Cu6TiNbS8 (P-4m2, No. 115) / ML-r2SCAN / daylight transmittance of a 10 nm film 72 %
BaMnMo2O8 (R-3, No. 148) / ML-r2SCAN+U / widest gap in the phonon density of states 383 cm-1